A fitted model's guesses for materials that may not exist (not calculations).

Sc4InS3(10-14) surface (R-3m, No. 166)
functional: ML-r2SCAN
work function: 3.22 eV

Cm InGa3N4(010) [wurtzite (11-20)] covered by Cmcm InPO4(011)
functional: ML-r2SCAN+rVV10 with HSE06 band edges
valence offset (film less substrate): -1.72 eV

non-crystalline AlSiLaOx (Al:Si:La = 49:28:23)
functional: ML-HSE06
remark: a learned potential made the glass
estimated gap with tail states: 5.54 eV

TiN(001) deposited on bismite-structured Bi2O3(−101)
functional: ML-r2SCAN+rVV10 with HSE06 band edges
electron barrier: 0.72 eV

Pt3Sn(111) deposited on antifluorite-structured Li2O(110)
functional: ML-r2SCAN+rVV10 with HSE06 band edges
electron barrier: 4.00 eV

Bi (R-3m, No. 166), dilute Cr solute
functional: ML-r2SCAN+rVV10
heat of solution from its element: 1.63 eV

RbTl7Co2O6 (C2/m, No. 12)
functional: ML-r2SCAN
estimated band gap: 0.77 eV

film of Pm-3n V3Sb(100) on Pmc21 AlGaN2(110) [wurtzite (10-10)], fit 2
functional: ML-r2SCAN+rVV10 with HSE06 band edges
remark: this method failed a lab check
electron barrier: 1.69 eV

ThCoN (P-1, No. 2)
functional: ML-r2SCAN
energy of formation: -1.00 eV/atom

GaIn3N4 (Pmn21, No. 31), magnesium substitutional on indium (Mg_In), at the chemical potential limit most favorable to the defect
functional: ML-r2SCAN with HSE06 band edges
remark: further charges may be stable
formation energy with Fermi level in mid gap: 1.21 eV

LaHfNiBMo (C222)
functional: ML-r2SCAN
bulk modulus: 121 GPa

ZrSeS (2L)
functional: ML-r2SCAN+rVV10
remark: this method failed a lab check
work of separation: 0.278 J/m²

BaPtO3 (Cmcm)
functional: ML-r2SCAN
electronic permittivity by r2SCAN: 6.26

Si2Hg3TePd3 (P-4m2, No. 115)
functional: ML-r2SCAN+rVV10
shear modulus: 18.6 GPa

amorphous Si74Al15Lu11 oxide
functional: ML-r2SCAN+rVV10
remark: a learned potential made the glass
formation energy: -3.07 eV/atom

CsY2Ti2Cu5O10(100) surface (Cm, No. 8)
functional: ML-r2SCAN
adsorption energy of H by r2SCAN: 0.30 eV